Machine-learning estimates, not calculations

Q: What does surrogate HSE give for the (V_Hf–La_Hf) defect complex in monoclinic HfO2 (space group No. 14)?
A: The complex binding energy (positive if bound) for La_Hf (q = -1) + V_Hf (q = 0) → (La_Hf-V_Hf) (q = -1) is 0.97 eV.

Q: What does estimated HSE give for the (Ga_O–Be_Zr) defect complex in m-ZrO2 (remark: shallow levels aren't counted)?
A: The transition level ε(3+/+) measured from the VBM is 2.43 eV.

Q: What does surrogate HSE give for interstitial Cu (Cu_i) diffusion in 4H-SiC (space group No. 186) (net charge 0)?
A: The migration barrier is 1.3 eV.

Task: estimate the surrogate HSE result for Be on Sn's site next to La on Sn's site in alpha-SnO (space group P4/nmm) (remark: shallow levels aren't counted).
Answer: transition level ε(+/-) measured down from the CBM 0.33 eV

Task: estimate the surrogate HSE result for diffusion of As-site Te via As vacancies in GaAs (net charge -4).
Answer: migration barrier 3.25 eV

Q: What does estimated HSE give for Hf migration by the interstitial mechanism in CdTe (space group F-43m) (zinc-blende, charge 0)?
A: The migration barrier is 1.09 eV.

Q: What does estimated HSE give for the (F_i–Ga_N) defect complex in GaN (remark: shallow levels aren't counted)?
A: The transition level ε(5+/3+) measured from the VBM is 0.19 eV.

Q: What does estimated HSE give for the (C_i–Te_O) defect complex in ceria (CeO2) (space group No. 225) (remark: shallow levels aren't counted)?
A: The transition level ε(0/2-) measured from the VBM is 3.1 eV.

Q: What does ML-predicted HSE give for the (O_i–Fe_i) defect complex in corundum (Al2O3) (remark: shallow levels aren't counted)?
A: The transition level ε(2+/+) measured from the VBM is 2.78 eV.

Q: What does surrogate HSE give for interstitial Co (Co_i) diffusion in rhombohedral LiTaO3 (space group No. 161) (singly positive)?
A: The migration barrier is 1.26 eV.

Q: What does estimated HSE give for S on Ge's site next to Te on Ge's site in diamond-cubic Ge (space group Fd-3m)?
A: The complex binding energy (positive if bound) for Fermi level at the conduction band minimum is 1.67 eV.

Task: estimate the ML-r²SCAN result for interstitial Pt (Pt_i) diffusion in ordered crystalline InGaZnO4 (space group No. 10) (singly positive).
Answer: migration barrier 1.06 eV

Task: estimate the ML-HSE result for Mo on C's site next to interstitial H in C (space group Fd-3m).
Answer: complex binding energy (positive if bound) for Mo_C (q = 0) + H_i (q = 0) → (Mo_C-H_i) (q = 0) 2.29 eV

Task: estimate the surrogate r²SCAN result for interstitial Co (Co_i) diffusion in hexagonal BN (space group No. 194) (doubly positive).
Answer: migration barrier 0.42 eV

Q: What does surrogate r²SCAN give for Zn migration by the vacancy mechanism in TaN (space group P-6m2) (WC-type, on N's site, paired with a vacancy of N)?
A: The migration barrier is 4.66 eV.

Task: estimate the surrogate HSE result for the (V_O–Be_Hf) defect complex in ordered Hf0.5Zr0.5O2 (space group No. 7) (ordered alloy).
Answer: complex binding energy (positive if bound) for Be_Hf (q = -2) + V_O (q = 0) → (Be_Hf-V_O) (q = -2) 0.3 eV

Q: What does ML-estimated r²SCAN give for Ti migration by the interstitial mechanism in ZnS (space group F-43m) (zinc-blende, charge +1)?
A: The migration barrier is 1.36 eV.

Q: What does ML-estimated HSE give for the (Zn_In–Re_In) defect complex in cubic In2O3 (remark: shallow levels aren't counted)?
A: The transition level ε(3+/2+) measured from the VBM is 1.69 eV.

Q: What does surrogate HSE give for C on O's site next to interstitial Mn in rhombohedral LaAlO3 (space group R-3c)?
A: The complex binding energy (positive if bound) for neutral defects is 2.43 eV.

Q: What does ML-estimated HSE give for the (Zn_Si–Ca_Si) defect complex in beta-Si3N4?
A: The complex binding energy (positive if bound) for Ca_Si (q = -2) + Zn_Si (q = -2) → (Ca_Si-Zn_Si) (q = -4) is -2 eV.

Task: estimate the estimated HSE result for the (V_O–Zn_Si) defect complex in low quartz (SiO2).
Answer: complex binding energy (positive if bound) for Zn_Si (q = -1) + V_O (q = +2) → (Zn_Si-V_O) (q = +1) 4.08 eV

Task: estimate the estimated r²SCAN result for diffusion of Ti-site Cd via Ti vacancies in TiN.
Answer: migration barrier 3.43 eV

Task: estimate the surrogate HSE result for interstitial Cr next to interstitial N in zinc-blende AlAs (space group F-43m) (remark: shallow levels aren't counted).
Answer: transition level ε(0/-) measured from the VBM 1.9 eV

Task: estimate the ML-estimated HSE result for the (Si_In–Ca_In) defect complex in CuAu-I ordered In0.5Ga0.5As (space group No. 115) (ordered alloy).
Answer: complex binding energy (positive if bound) for neutral defects 0.99 eV